These calculated values have been blurred a little, so none is exact

crystal & symmetry & system & method & result \\
\hline
monoclinic HfO2 & P21/c & nearest-neighbor pair of a zirconium atom occupying a hafnium site and scandium substituting for hafnium & approximate HSE06 & binding energy for Sc_Hf(-1) + Zr_Hf(0) → Sc_Hf–Zr_Hf(-1) 0.2 eV \\
bixbyite In2O3 & Ia-3 & single H interstitial adjacent to one Zn atom in place of a host In atom & approximate HSE06 & defect-pair binding energy for Zn_In(-1) + H_i(+1) → Zn_In–H_i(0) 1.09 eV \\